Machine-learning estimates, not calculations

RbO(013) [Immm] deposited on CaF2(110) [Fm-3m] | ML-predicted r2SCAN+rVV10 | ideal work of separation 0.17 J/m2
Ba4Sb2O(101) [I4/mmm] deposited on CaO(100) [Fm-3m] | ML-predicted r2SCAN+rVV10 | ideal work of separation 0.48 J/m2
TiW(111) [Fd-3m] [bcc (111)] deposited on CaGa4O7(20-1) [C2/c] | ML-predicted r2SCAN+rVV10 (remark: this method failed a lab check: work of separation) | ideal work of separation 3.77 J/m2
PdCu3(111) [Pm-3m] deposited on ZnAs(001) [Pbca] | ML-predicted r2SCAN+rVV10 (remark: this method failed a lab check: work of separation) | ideal work of separation 1.94 J/m2
TiGa3(112) [I4/mmm] deposited on Fe2B(101) [I4/mcm] | ML-predicted r2SCAN+rVV10 | ideal work of separation 3.34 J/m2
SrZn2P2(0001) [P-3m1] deposited on MnPS3(001) [C2/m] | ML-predicted r2SCAN+rVV10 | ideal work of separation 0.34 J/m2
La(001)/NaTaO3(120) | ML-predicted r2SCAN+rVV10 (remark: this method failed a lab check: a work of adhesion's change between two substrates) | ideal work of separation 1.47 J/m2
C2/c Cu6Sn5(001) on Pm-3m KHgF3(110) | ML-predicted r2SCAN+rVV10 (remark: this method failed a lab check: work of separation) | ideal work of separation 1.51 J/m2
Sb(0001) [R-3m] deposited on NaInS2(10-14) [R-3m] | ML-predicted r2SCAN+rVV10 (remark: this method failed a lab check: work of separation) | ideal work of separation 0.33 J/m2
Cr(110) on B-ended MgB2(10−14) (aluminium diboride structure) | ML-predicted r2SCAN+rVV10 (remark: this method has passed no lab check, and failed one on pairs that react) | ideal work of separation 3.03 J/m2
Fd-3m ScNi2(100) on P3121 GaAsO4(01-12) | ML-predicted r2SCAN+rVV10 (remark: this method failed a lab check: work of separation) | ideal work of separation 2.82 J/m2
Co2AlSi2(0001) [P-3m1] deposited on InSe(0001) [P6_3/mmc] | ML-predicted r2SCAN+rVV10 (remark: this method failed a lab check: work of separation) | ideal work of separation 0.33 J/m2
La(111)/LaScO3(001) | ML-predicted r2SCAN+rVV10 (remark: this method failed a lab check: a work of adhesion's change between two substrates) | ideal work of separation 1.45 J/m2
Os(0001)/YSi(111) | ML-predicted r2SCAN+rVV10 (remark: this method has passed no lab check, and failed one on pairs that react) | ideal work of separation 3.68 J/m2
ScPd3(100) [Pm-3m] deposited on PdSb2(100) [Pa-3] | ML-predicted r2SCAN+rVV10 | ideal work of separation 2.47 J/m2
Fm-3m Ag(110) on Pm-3m PrCd(100) | ML-predicted r2SCAN+rVV10 | ideal work of separation 2.14 J/m2
Fm-3m ZrN(100) on F-43m HoNiSb(110) | ML-predicted r2SCAN+rVV10 (remark: this method failed a lab check: work of separation) | ideal work of separation 1.77 J/m2
HfMo2(111) [Fd-3m] deposited on SnSe(100) [Pnma] | ML-predicted r2SCAN+rVV10 (remark: this method failed a lab check: work of separation) | ideal work of separation 2.96 J/m2
Pnma TiSi(110) on Ia-3 In2O3(110) | ML-predicted r2SCAN+rVV10 (remark: this method failed a lab check: work of separation) | ideal work of separation 2.25 J/m2
Ti(0001) [P6_3/mmc] deposited on Be(0001) [P6_3/mmc] | ML-predicted r2SCAN+rVV10 | ideal work of separation 4.09 J/m2
P4/mmm BaNb7O9(001) on P4/mmm TiAl(101) | ML-predicted r2SCAN+rVV10 | ideal work of separation 1.64 J/m2
Ba2SnO4(001) [I4/mmm] deposited on BeSe(100) [F-43m] | ML-predicted r2SCAN+rVV10 | ideal work of separation 1.16 J/m2
ThCu2P2(10-11) [P-3m1] deposited on CaPtF6(01-12) [R-3] | ML-predicted r2SCAN+rVV10 | ideal work of separation 1.59 J/m2
ScRh3(100) [Pm-3m] deposited on AgScSe2(10-14) [P-3m1] | ML-predicted r2SCAN+rVV10 (remark: this method failed a lab check: work of separation) | ideal work of separation 2.46 J/m2
Fm-3m NaI(100) on R-3m SnSb2Te4(0001) | ML-predicted r2SCAN+rVV10 | ideal work of separation 0.19 J/m2
Ca(110) [Fm-3m] deposited on Ti5Si4(001) [P4_12_12] | ML-predicted r2SCAN+rVV10 | ideal work of separation 2.1 J/m2
Pm-3m ThRh3(110) on Fm-3m ThSe(100) | ML-predicted r2SCAN+rVV10 | ideal work of separation 3.44 J/m2
YGa2(10-11) [P6/mmm] deposited on Tm(0001) [P6_3/mmc] | ML-predicted r2SCAN+rVV10 | ideal work of separation 2.56 J/m2
Pd(111)/brookite-type TiO2(110) | ML-predicted r2SCAN+rVV10 (remark: this method failed a lab check: a work of adhesion's change between two substrates) | ideal work of separation 1.02 J/m2
DyH2(111) [Fm-3m] deposited on K2Pt(111) [Fm-3m] | ML-predicted r2SCAN+rVV10 (remark: this method failed a lab check: work of separation) | ideal work of separation 0.71 J/m2
Pt3Ge(101) [I4/mcm] deposited on RbBr(110) [Fm-3m] | ML-predicted r2SCAN+rVV10 (remark: this method failed a lab check: work of separation) | ideal work of separation 0.53 J/m2
FeSi(100) [P2_13] deposited on ZnTe(100) [F-43m] | ML-predicted r2SCAN+rVV10 | ideal work of separation 1.67 J/m2